According to ML-GW (G₀W₀@HSE06), BiZnO2F (P21/m, #11) has an estimated energy band gap of 5.12 eV.
At the ML-r2SCAN+U level, Li2SeO4 (R-3) shows an average electron effective mass of 0.71 m₀.
According to ML-r2SCAN meta-GGA, Mo5P4 (I4/m, #87) has an intrinsic resistivity at 300 K of 41.9 μΩ·cm.
According to ML-r2SCAN meta-GGA, In4Sn2B4Te7Se7 (P-1, #2) has an εs of 17.0.